Machine-learning estimates, not calculations

{"formula": "hexagonal Mg(10-10) on hexagonal WS2(0001)", "xc": "ML-r2SCAN+rVV10", "remark": "this method failed a lab check: work of separation", "work of separation [J/m²]": 0.6}
{"formula": "P63/mcm Y5Ge3(10-10) on P63/mmc Hf(0001)", "xc": "ML-r2SCAN+rVV10", "work of separation [J/m²]": 3.1}
{"formula": "B2 PrCd(100) on cubic Sc3InN(100)", "xc": "ML-r2SCAN+rVV10", "work of separation [J/m²]": 1.9}
{"formula": "tetragonal Hf2Ge(112) on orthorhombic SrCO3(001)", "xc": "ML-r2SCAN+rVV10", "remark": "this method failed a lab check: work of separation", "work of separation [J/m²]": 1.4}
{"formula": "cubic Si(111) on NaCl-type NaI(100)", "xc": "ML-r2SCAN+rVV10", "work of separation [J/m²]": 0.6}
{"formula": "P-3m1 Ti2O(10-10) on Fm-3m KCl(100)", "xc": "ML-r2SCAN+rVV10", "remark": "this method failed a lab check: work of separation", "work of separation [J/m²]": 0.5}
{"formula": "orthorhombic HfSi2(010) on tetragonal RbAlF4(111)", "xc": "ML-r2SCAN+rVV10", "remark": "this method failed a lab check: work of separation", "work of separation [J/m²]": 1}
{"formula": "orthorhombic Cu2GeTe3(010) on face-centered cubic Al(111)", "xc": "ML-r2SCAN+rVV10", "work of separation [J/m²]": 0.9}
{"formula": "tetragonal MnGa(001) on cubic ThN(111)", "xc": "ML-r2SCAN+rVV10", "work of separation [J/m²]": 3.2}
{"formula": "orthorhombic Cu2SnTe3(101) on orthorhombic MoP2(021)", "xc": "ML-r2SCAN+rVV10", "work of separation [J/m²]": 1.2}
{"formula": "Pm-3n Nb3Pt(111) on Cmc21 Ag2GeS3(100)", "xc": "ML-r2SCAN+rVV10", "remark": "this method failed a lab check: work of separation", "work of separation [J/m²]": 3}
{"formula": "cubic TiW(100) [bcc (100)] on cubic FeNi3(110)", "xc": "ML-r2SCAN+rVV10", "work of separation [J/m²]": 4.7}